Estimates, from a fitted model

# ML-estimated electrical resistivity [μΩ cm]; ML-estimated formation enthalpy [eV/atom]; ML-estimated thermal conductivity κ [W/(m K)]; ML-estimated Debye temperature θ_D [kelvins]; ML-estimated bulk modulus [GPa]
B2 Gd1: 61 -0.66 30.3 559 148
Na₀.₀₅K₀.₉₅: 10.5 -0.01 70 93.2 3.53
Er3 Hg1 P1 [Pm3̄m]: 94 -0.92 1.52 242 80
As2 C1 Ni2 Pr1: 118 -0.57 9.5 326 125
Al1 Sr1: 70 -0.24 6.9 271 32.3
B2CdGd: 68 -0.44 17.1 378 107
Na1 P2 Sn2 [R3̄m]: 170 -0.31 6.1 252 42.1
C1 In1 Ti3: 61 -0.61 16.7 481 145
Cu2 Mn1 Si1: 31.5 -0.13 26.9 339 125
Ba1 Mo6 O8: 171 -1.93 2.87 418 136
B1 Cr2 Tm1 [P6₃/mmc]: 80 -0.28 10.3 412 133
As₂CaCo₁.₂₉Ni₀.₇₁: 56 -0.66 15.9 289 70
B2 Co2 Ge1 Y1: 60 -0.58 16.8 524 169
Os17 Se15: 144 -0.12 11.1 268 135
Mn4 O1 Pd2 [Fd3̄m]: 160 -0.72 7.5 306 119
B4 Cr1 Gd1: 105 -0.68 11.8 761 206